Machine-learning estimates, not calculations

We ran estimated HSE06 on a substitutional Ga impurity at the O site paired with a substitutional B impurity at the Si site in hafnon (HfSiO$_{4}$) (remark: shallow levels aren't counted) and found that its E$_{c}$ − ε(2+/0) is 3.79 eV.
When Mg on Zr's site next to Se on O's site in ZrSiO4 (I41/amd) is calculated with ML-estimated HSE06 (remark: shallow levels aren't counted), the E$_{c}$ − ε(+/0) is 5.17 eV.
We ran surrogate HSE06 on a substitutional Y impurity at the Al site paired with a substitutional Sn impurity at the Al site in w-AlN (remark: shallow levels aren't counted) and found that its E$_{c}$ − ε(+/-) is 1.23 eV.
We ran surrogate HSE06 on B on Al's site next to C on Al's site in alpha-Al2O3 (R-3c) (remark: shallow levels aren't counted) and found that its E$_{c}$ − ε(4-/5-) is 0.69 eV.
When Al on Hf's site next to As on Hf's site in monoclinic HfO2 (P21/c) is calculated with ML-estimated HSE06 (remark: shallow levels aren't counted), the E$_{c}$ − ε(+/0) is 4.95 eV.
We ran ML-predicted HSE06 on a substitutional Zn impurity at the In site paired with a substitutional Ti impurity at the In site in zinc-blende InP (F-43m, cubic) (remark: shallow levels aren't counted) and found that its E$_{c}$ − ε(0/-) is 0.03 eV.
We ran estimated HSE06 on a substitutional Nb impurity at the Ti site paired with a substitutional Cl impurity at the O site in anatase TiO$_{2}$ (remark: shallow levels aren't counted) and found that its E$_{c}$ − ε(8+/4+) is 2.95 eV.